Predictions of a model fitted to DFT for possibly hypothetical materials (not simulated directly).

Formula & Space group & Method & Remark & Result \\
\hline
SrSi₂Rh₂ & #166 & ML-r2SCAN+rVV10 & - & states at Fermi level with spin-orbit coupling 0.246 per eV per atom \\
Pt₃Co₂Ga₉Th₂ & #216 & ML-r2SCAN meta-GGA & - & elastic constant (C44) 63.6 GPa \\
Fe₃Tc₂Nb & #123 & ML-r2SCAN meta-GGA & - & log moment slope with log volume 1.49 \\
YTiBi & P4/nmm & ML-r2SCAN+rVV10 & - & least unscreened plasma energy over polarisations 1.72 eV \\
Na7AcHf4Ag2Se12S2 & C2/m & ML-r2SCAN with spin–orbit coupling & - & r2SCAN gap with the coupling 1.23 eV \\
AuPd₂CuSc₄ & #166 & ML-r2SCAN meta-GGA & - & density 7.52 g/cm³ \\
Zn₅RhMg₂ & #63 & ML-r2SCAN meta-GGA & - & interband ε2 (2 eV) 21.4 \\
Rh₃Ga₄AuCa₂ & #115 & ML-r2SCAN meta-GGA & - & interband ε2 (0.75 eV) 65 \\
TiHfCa₂N₄ & #99 & ML-r2SCAN meta-GGA & - & distance to the next valence band 0.003 eV \\
Sc₂CoSrS₆ & #8 & ML-r2SCAN meta-GGA & - & interband ε2 (1.5 eV) 4.34 \\
amorphous Zn–Si–Se–S (39 at.% Zn, 11 at.% Si, 18 at.% Se and 32 at.% S) & - & ML-r2SCAN+rVV10 & a learned potential made the glass & mean coordination 3.8 \\
C₁₁H₁₁CdBr₃O₈ & #2 & ML-r2SCAN+rVV10 shifted to the HSE06 gap & - & refractive index at 589 nm 1.82 \\
ZnCa₂AsN & #11 & ML-HSE06 hybrid DFT & - & electronic polarisability 16.1 Å³ per formula unit \\
TaHoCa₂O₆ & #14 & ML-r2SCAN meta-GGA & - & vibrational free energy (600 K) -66 meV/atom \\
LaPt4Zn8 & I4/mmm & ML-r2SCAN meta-GGA & probably metallic, and in good metals electrons carry most of the heat & minimum lattice thermal conductivity 0.689 W/(m K) \\
Pa₂La₂Te₇ & #44 & ML-r2SCAN+rVV10 & - & elastic constant (C12) 40 GPa \\
YK₃Cl₆ & #186 & ML-r2SCAN meta-GGA & - & vibrational free energy (200 K) -9.3 meV/atom \\
Pt₄MoMgBa₄O₁₄ & #2 & ML-HSE06 hybrid DFT & - & estimated band gap with spin-orbit coupling 1.43 eV \\
VSb₂/InP(001) & - & ML-r2SCAN with HSE06 band edges & this method failed a lab check & hole barrier 0.95 eV \\
Ba3V2TaO9 & P312 & ML-r2SCAN+U shifted to the HSE06 gap & - & birefringence at long wavelengths 0.243 \\
(100)-oriented Nb₃S₅Cl₇ surface & #11 & ML-r2SCAN+rVV10 & - & estimated gap at face 1.62 eV \\
ScBiO₂ & #42 & ML-r2SCAN+rVV10 & - & universal anisotropy index 4.6 \\
Bi₆Te₈Se₃O₃₄ & #15 & ML-r2SCAN meta-GGA & - & vibrational free energy (1000 K) -262 meV/atom \\
CaCu2Te2 & Pnma & ML-r2SCAN meta-GGA & - & hole polaron binding 13.6 meV \\